formula; functional; remark; electron barrier [eV]
I4/mcm CoSn2(110) on P4/nmm PrOCl(001); ML-r²SCAN+rVV10 with HSE06 band edges; "this method failed a lab check; 4f levels left out"; 2.2
cubic NbO(100)/rhombohedral MoS₂(0001) interface; ML-r²SCAN+rVV10 with HSE06 band edges; this method failed a lab check; 0.6
orthorhombic AuSn₄(010)/rhombohedral GeTe(112̄0) interface; ML-r²SCAN+rVV10 with HSE06 band edges; this method failed a lab check; 0.6
Cmcm FeAl6(001) on F-43m AlAs(100), fit 3; ML-r²SCAN+rVV10 with HSE06 band edges; this method failed a lab check; 1.0
rutile IrO₂(101)/cubic CdF₂(110) interface, lattice match 2; ML-r²SCAN+rVV10 with HSE06 band edges; this method failed a lab check; 0.3
L12 VRh₃(100)/Ba₂Sc₂O₅(100) [Ima2] interface; ML-r²SCAN+rVV10 with HSE06 band edges; this method failed a lab check; 1.7
hexagonal LiPd(0001)/tetragonal SrO₂(001) interface; ML-r²SCAN+rVV10 with HSE06 band edges; this method failed a lab check; 2.1
Fm-3m Cu(111) on I4/mmm BaO2(001); ML-r²SCAN+rVV10 with HSE06 band edges; this method failed a lab check; 2.5
Fd-3m ZrMo2(111) on R-3m GeSb2Te4(0001); ML-r²SCAN+rVV10 with HSE06 band edges; this method failed a lab check; 0.1
orthorhombic TiSi(001)/orthorhombic InGaN₂(010) [wurtzite (10-10)] interface; ML-r²SCAN+rVV10 with HSE06 band edges; this method failed a lab check; -0.2
cubic YbHg(111)/trigonal CaZn₂P₂(0001) interface; ML-r²SCAN+rVV10 with HSE06 band edges; this method failed a lab check; 0.8
fcc Au(110)/rhombohedral Bi₂Te₃(0001) interface; ML-r²SCAN+rVV10 with HSE06 band edges; this method failed a lab check; -0.7
tetragonal CuAl₂(110)/β-ZrMo₂O₈(111̄) interface; ML-r²SCAN+rVV10 with HSE06 band edges; this method failed a lab check; 0.3
fcc Ag(111)/6H SiC(0001)B interface; ML-r²SCAN+rVV10 with HSE06 band edges; this method failed a lab check; 1.4
P63/mmc V2AlC(0001) on I222 Ag2BaSnS4(100); ML-r²SCAN+rVV10 with HSE06 band edges; this method failed a lab check; 1.1
hexagonal Zn(0001)/rock-salt LiI(100) interface; ML-r²SCAN+rVV10 with HSE06 band edges; this method failed a lab check; 2.7
orthorhombic PdGe(101)/hexagonal InGaO₃(101̄2) interface; ML-r²SCAN+rVV10 with HSE06 band edges; this method failed a lab check; 0.0
tetragonal W₂B(001)/c-BN(110) interface; ML-r²SCAN+rVV10 with HSE06 band edges; this method failed a lab check; 3.1
Fm-3m HoTe(100) on I4mm Pb2ZrTiO6(100) [perovskite (110)]; ML-r²SCAN+rVV10 with HSE06 band edges; "this method failed a lab check; 4f levels left out"; 0.4
Fm-3m LaTe(100) on Pnma GeS(100); ML-r²SCAN+rVV10 with HSE06 band edges; this method failed a lab check; 0.3
I4/m Zr5Te4(110) on P213 FeSi(100); ML-r²SCAN+rVV10 with HSE06 band edges; this method failed a lab check; 0.8
Fm-3m Pt(110) on Pnma LaFeO3(100); ML-r²SCAN+rVV10 with HSE06 band edges; this method failed a lab check; 2.0
tetragonal Nb₃Si₂(100)/trigonal SrSb₂O₆(101̄1) interface, lattice match 4; ML-r²SCAN+rVV10 with HSE06 band edges; this method failed a lab check; 0.4
rhombohedral Sb(0001)/tetragonal CsN₃(112) interface; ML-r²SCAN+rVV10 with HSE06 band edges; this method failed a lab check; 3.5
hexagonal Mg(101̄1)/cubic BaTe(100) interface; ML-r²SCAN+rVV10 with HSE06 band edges; this method failed a lab check; 0.3
hexagonal WB₂(0001)/rhombohedral CaCN₂(011̄2) interface; ML-r²SCAN+rVV10 with HSE06 band edges; this method failed a lab check; 1.9
P63/mmc La(0001) on P213 RuGe(100); ML-r²SCAN+rVV10 with HSE06 band edges; this method failed a lab check; 0.3
cubic YSb(100)/cubic BaZrO₃(100) interface, lattice match 2; ML-r²SCAN+rVV10 with HSE06 band edges; this method failed a lab check; 0.7
Pm-3m HoTl(110) on Fd-3m Gd2Sn2O7(110); ML-r²SCAN+rVV10 with HSE06 band edges; "this method failed a lab check; 4f levels left out"; 0.7
Pm-3m NbO(110) on Fm-3m PbTe(110), fit 2; ML-r²SCAN+rVV10 with HSE06 band edges; this method failed a lab check; -0.5
hexagonal WN(0001)/monoclinic TaON(111̄) interface; ML-r²SCAN+rVV10 with HSE06 band edges; this method failed a lab check; 0.6
hexagonal TaSi₂(101̄0)/cubic CuBr(110) interface; ML-r²SCAN+rVV10 with HSE06 band edges; this method failed a lab check; 1.2